Surrogate-model predictions

crystal & space group & system & method & remark & result \\
\hline
wurtzite GaN & P63mc & Cl on N's site next to interstitial Ga & ML-estimated HSE06 & shallow levels aren't counted & (3+/1+) thermodynamic transition level below the conduction band edge 1 eV \\
alpha-aluminium oxide & R$\bar{3}$c, no. 167 & (Fe$_\text{i}$ + Cu$_\text{i}$) complex & ML-HSE06 & shallow levels aren't counted & (3+/2+) thermodynamic transition level below the conduction band edge 5.3 eV \\
diamond-cubic Ge & Fd-3m & B on Ge's site next to Pd on Ge's site & ML-estimated HSE06 & shallow levels aren't counted & (0/1-) thermodynamic transition level below the conduction band edge 0.48 eV \\
indium gallium zinc oxide & P2/m, no. 10 & (N$_\text{i}$ + P$_\text{Zn}$) complex, ordered alloy structure & ML-predicted HSE06 & shallow levels aren't counted & (3+/2+) thermodynamic transition level below the conduction band edge 2.29 eV \\